Estimates from a network trained on simulations for known or invented materials:

[ML-r2SCAN] La8SeS3O8 (P-3m1): static dielectric constant κ = 19.1
[ML-r2SCAN] orthorhombic B1 Ni3 (Pnma, orthorhombic), neutral point defect V_Ni, Ni-rich limit: defect formation energy = 1.49 eV
[ML-r2SCAN] monoclinic Ni1 O5 Zr2 (P21/c, monoclinic): formation enthalpy = -3.06 eV/atom
[ML-r2SCAN+rVV10] monoclinic Cs2 Pd1 Pt2 Te3 (P21/m, monoclinic): shear modulus = 13.6 GPa
[ML-HSE06] monoclinic Cs1 H1 O4 Se1 (P21/c, monoclinic): ion-clamped dielectric constant = 2.34
[ML-HSE06] rhombohedral Ag1 Al1 Be1 Te4 Zn1 (R3m, rhombohedral): estimated band gap = 1.41 eV
[ML-r2SCAN+rVV10 with HSE06 band edges] Td-WTe2/monolayer ZrNCl junction (remark: this method failed a lab check): barrier height ΦBn = 0.21 eV
[ML-r2SCAN+rVV10] cubic Ni23 Y6 (Fm-3m, cubic): bulk modulus B = 151 GPa